Ga3Te2Se in #63 by ML-r²SCAN and r²SCAN+rVV10 => low-frequency dielectric constant 10
MgHfF6 in #225 by ML-r²SCAN+rVV10 => CBM effective mass 2.0 m_e
(102) Be2InAsN4 surface in #121 by ML-r²SCAN => ionization energy 5.5 eV
Ta2Ca3S8 in #55, H_i defect by ML-HSE (remark: further charges may be stable) => acceptor ionization energy (0/−1) 1.8 eV
CuMgSnVO6 in #2 by ML-r²SCAN+U => predicted bandgap 1.0 eV
Ni16GaSn15O48 in R3, (10-11) surface by ML-r²SCAN => E_surf 1.5 J m-2
In8AlAs9 in #119 by ML-r²SCAN => ion-clamped dielectric constant (r²SCAN) 12
Lu4Pb2C in I4/mmm, neutral Pb vacancy, Pb-rich by ML-r²SCAN => E_form 3.3 eV